Estimated by a model fitted to DFT

Q: What does ML-predicted HSE06 give for Ge on the Zr site paired with W in place of one Zr atom in m-ZrO2?
A: The binding energy of the complex formed via Ge_Zr(+1) + W_Zr(+2) → Ge_Zr–W_Zr(+3) is 0.04 eV.

Q: What does surrogate HSE06 give for F on O's site next to S on O's site in tetragonal SrTiO3?
A: The reaction energy gain for F_O(+1) + S_O(+4) → F_O–S_O(+5) is -0.05 eV.

Task: estimate the ML-estimated HSE06 result for the first-neighbour pair formed by Ag occupying one Si site and Al occupying one Si site in diamond cubic Si in Fd-3m.
Answer: reaction energy gain for Ag_Si(0) + Al_Si(-1) → Ag_Si–Al_Si(-1) 0.75 eV

Task: estimate the ML-estimated HSE06 result for a complex of substitutional W on the Ge site and the Be_i defect at nearest-neighbour separation in alpha-quartz GeO2.
Answer: binding energy when E_F lies at the host's own trapped hole's level -2.25 eV

Q: What does ML-HSE06 give for Mg at a Ga site next to a vacant N site in wurtzite GaN?
A: The pair binding energy (Mg_Ga(-1) + v_N(+1) → Mg_Ga–v_N(0)) is 0.95 eV.

Q: What does surrogate HSE06 give for Nb on Ga's site next to interstitial Ni in CuAu-type InGaAs2 (an ordered alloy)?
A: The fixed-charge binding energy (q = 0) is 0.26 eV.

Task: estimate the ML-predicted HSE06 result for the La_Hf-F_i pair in monoclinic HfO2.
Answer: binding energy (positive if they attract) (between neutral defects) 1.79 eV

Task: estimate the ML-estimated HSE06 result for manganese at an indium site paired with a tin atom occupying an indium site in bixbyite In2O3.
Answer: binding energy with the Fermi level at the host's own trapped hole's level -0.62 eV

Task: estimate the ML-predicted HSE06 result for the N_O-Co_i complex in MgO in Fm-3m.
Answer: defect-pair binding energy for N_O(-1) + Co_i(-1) → N_O–Co_i(-2) 0.12 eV

Q: What does ML-predicted HSE06 give for Be substituting for B next to Ca at a site normally held by B in h-BN in P63/mmc?
A: The fixed-charge binding energy for Be_B(-1) + Ca_B(+1) → Be_B–Ca_B(0) is 1.7 eV.

Q: What does ML-HSE06 give for As on C's site next to Sb on C's site in 4H-SiC?
A: The binding energy when E_F lies at the valence band's top is -0.65 eV.

Q: What does estimated HSE06 give for the Mn_Al-Sr_Al complex in wurtzite AlN in P63mc?
A: The stabilization energy of the pair in Mn_Al(+1) + Sr_Al(0) → Mn_Al–Sr_Al(+1) is 0.99 eV.

Task: estimate the surrogate HSE06 result for interstitial Li paired with a single S atom replacing As at nearest-neighbour distance in ZB GaAs.
Answer: stabilization energy of the pair in S_As(+1) + Li_i(+1) + 2 e⁻ → S_As–Li_i(0) -0.03 eV

Task: estimate the estimated HSE06 result for N substituting for O with one N atom in an interstitial position as its nearest neighbour in hexagonal La2O3 in P-3m1.
Answer: reaction energy gain for N_O(+4) + N_i(+2) → N_O–N_i(+6) 0.31 eV

Q: What does surrogate HSE06 give for a complex of P substituting for O and Mg on the Ga sublattice at nearest-neighbour separation in β-Ga2O3?
A: The stabilization energy of the pair in Mg_Ga(-1) + P_O(+1) → Mg_Ga–P_O(0) is 0.2 eV.

Q: What does surrogate HSE06 give for the nearest-neighbour configuration of a single Ca atom replacing Si and the In-on-Si substitution in β-Si3N4 in P63/m?
A: The energy lowering upon pairing, Ca_Si(0) + In_Si(-1) → Ca_Si–In_Si(-1) is 0.35 eV.